Estimates for ideal, clean interfaces

{"compound": "lanthanum zirconate (110)/CdZnTe2 (100) [zincblende (110)] stack", "method": "ML-r²SCAN+rVV10", "work of separation [J/m²]": 0.48}
{"compound": "CaAg (010)/Pt3Ge2 (101) stack", "method": "ML-r²SCAN+rVV10", "work of separation [J/m²]": 2.31}
{"compound": "pentavanadium trisilicide (101)/Nb4AlC3 (0001) stack", "method": "ML-r²SCAN+rVV10", "work of separation [J/m²]": 4.49}
{"compound": "Cr3C (001)/YAg (100) stack", "method": "ML-r²SCAN+rVV10", "work of separation [J/m²]": 3.58}
{"compound": "Nb5Se4 (110)/TaRu (110) stack", "method": "ML-r²SCAN+rVV10", "work of separation [J/m²]": 2.41}
{"compound": "iron (100)/TbZn (110) stack", "method": "ML-r²SCAN+rVV10", "work of separation [J/m²]": 3.2}
{"compound": "hexagonal cobalt (0001)/hafnium digermanide (010) stack", "method": "ML-r²SCAN+rVV10", "work of separation [J/m²]": 3.64}
{"compound": "iron diphosphide (010)/indium(I) iodide (010) stack", "method": "ML-r²SCAN+rVV10", "work of separation [J/m²]": 0.81}
{"compound": "TiW (100) [bcc (100)]/yttrium indium oxide (10-10) stack", "method": "ML-r²SCAN+rVV10", "remark": "this method failed a lab check: work of separation", "work of separation [J/m²]": 2.87}
{"compound": "YZn (110)/ferroelectric orthorhombic zirconia (100) stack", "method": "ML-r²SCAN+rVV10", "remark": "this method failed a lab check: work of separation", "work of separation [J/m²]": 1.69}
{"compound": "CuAu (101)/NbIr (101) stack", "method": "ML-r²SCAN+rVV10", "work of separation [J/m²]": 3.41}
{"compound": "titanium (0001)/Nb4AlC3 (0001) stack", "method": "ML-r²SCAN+rVV10", "work of separation [J/m²]": 4.57}
{"compound": "interface between antimony (0001) and magnesium fluoride (101)", "method": "ML-r²SCAN+rVV10", "remark": "this method failed a lab check: a work of adhesion's change between two substrates", "work of separation [J/m²]": 0.24}
{"compound": "zirconium (0001)/dicalcium silicate (100) stack", "method": "ML-r²SCAN+rVV10", "remark": "this method failed a lab check: work of separation", "work of separation [J/m²]": 1.16}
{"compound": "YGe (111)/ZrRu (100) stack", "method": "ML-r²SCAN+rVV10", "work of separation [J/m²]": 3.46}
{"compound": "TiAlN2 (001) [rock salt (100)]/silicon diselenide (010) stack", "method": "ML-r²SCAN+rVV10", "remark": "this method failed a lab check: work of separation", "work of separation [J/m²]": 0.73}
{"compound": "Hf5Ge3 (10-11)/Hf5Al3N (10-11) stack", "method": "ML-r²SCAN+rVV10", "work of separation [J/m²]": 3.81}
{"compound": "dimolybdenum nitride (100)/magnesium bromide (0001) stack", "method": "ML-r²SCAN+rVV10", "remark": "this method failed a lab check: work of separation", "work of separation [J/m²]": 0.38}
{"compound": "P63/mmc YCuO2(11-22) on F-43m AlSb(100)", "method": "ML-r²SCAN+rVV10", "work of separation [J/m²]": 1.61}
{"compound": "palladium sulfide (110)/magnesium hydride (110) stack", "method": "ML-r²SCAN+rVV10", "work of separation [J/m²]": 1.15}
{"compound": "P63mc BeO(10-10) on I41/amd NbBO4(110)", "method": "ML-r²SCAN+rVV10", "work of separation [J/m²]": 0.54}
{"compound": "PtCoO2 (0001)/magnesium chloride (0001) stack", "method": "ML-r²SCAN+rVV10", "remark": "this method failed a lab check: work of separation", "work of separation [J/m²]": 0.51}
{"compound": "Mg2PN3 (100)/silicon disulfide (100) stack", "method": "ML-r²SCAN+rVV10", "work of separation [J/m²]": 0.33}
{"compound": "magnesium titanate (01-12)/tetragonal hafnium oxide (100) stack", "method": "ML-r²SCAN+rVV10", "work of separation [J/m²]": 2.07}